crystal	symmetry	method	ε_1 at 633 nm
trigonal Ca9Rh3N2	P-3m1	ML-r2SCAN+rVV10	3.3